Formula  Symmetry  Theory  Predicted electronic band gap [eV]
CuTcF7  C2/c  ML-DFT-HSE06  2.68
Ba2Nb3O8  C2/m  ML-DFT-HSE06  1.17
Cs3HfPo3BiTe  Amm2, #38  ML-DFT-HSE06  1.57
Cu2Sc2Ge4O13  P21/m, #11  ML-evGW0  4.71
Cs2SrSiO4  P21/m, #11  ML-DFT-HSE06  5.24
C9H13N3O4  P-1, #2  ML-evGW0  5.87
C17H16O3S  P-1, #2  ML-DFT-HSE06  3.96
HgCd7In16Cl32  C2/m, #12  ML-HSEsol  2.61
Mg5(PO4)3F  P1, #1  ML-DFT-HSE06  6.99
Li6YS5At  P1  ML-DFT-HSE06  2.73
BaAu2InSe4  I222, #23  ML-DFT-HSE06  0.00
Cs4TlCa2BiO6  P21, #4  ML-DFT-HSE06  3.06
Ni2NI  C2/c, #15  ML-DFT-HSE06  1.36
Ag2In2HfTiS8  R3, #146  ML-DFT-HSE06  1.55
LaRuSbO6  P-31c, #163  ML-DFT-HSE06  2.04
BaPdS2  Cmcm, #63  ML-DFT-HSE06  1.12